ML-HSE06 gives the (0001) facet of trigonal InS3Sn [P-31m, no. 162] (from the bulk band edges) an E_vac − E_VBM of 6.3 eV. ML-r2SCAN gives the (100) facet of orthorhombic Ca3Ga2P4 [Pnnm, no. 58] (from the bulk band edges) an E_vac − E_VBM of 3.5 eV. ML-r2SCAN+rVV10 gives the (100) surface of Sr3ScBi3 [P21/c] (from the bulk band edges) an E_vac − E_VBM of 3.9 eV. ML-r2SCAN predicts that the (11-20) facet of hexagonal AlGd3S7V [P6_3, no. 173] (from the bulk band edges) has an E_vac − E_VBM of 3.7 eV. ML-r2SCAN gives the (10-12) facet of trigonal Sb2Se2Te [P-3c1, no. 165] (from the bulk band edges) an E_vac − E_VBM of 4.8 eV. ML-HSE06 gives the (100) facet of triclinic BaFe2O14P4 [P-1, no. 2] (from the bulk band edges) an E_vac − E_VBM of 9.4 eV. ML-r2SCAN predicts that the (101) surface of Ba2SnO4 [P4/mmm] (from the bulk band edges) has an E_vac − E_VBM of 4.5 eV. ML-r2SCAN gives the (10-10) facet of hexagonal AlGe3N5 [P6_3/m, no. 176] (from the bulk band edges) an E_vac − E_VBM of 6.0 eV. ML-HSE06 predicts that the (010) facet of wurtz-stannite CdLi2S4Si (from the bulk band edges) has an E_vac − E_VBM of 6.6 eV. ML-r2SCAN predicts that the (011) facet of triclinic CuF6Ge [P-1, no. 2] (from the bulk band edges) has an E_vac − E_VBM of 8.6 eV. ML-HSE06 predicts that the (100) surface of MgBe2Te3 [Cmc21] (from the bulk band edges) has an E_vac − E_VBM of 5.9 eV. ML-HSE06 predicts that the (001) facet of orthorhombic gadolinium pyrosilicate [Pnma, no. 62] (from the bulk band edges) has an E_vac − E_VBM of 7.8 eV.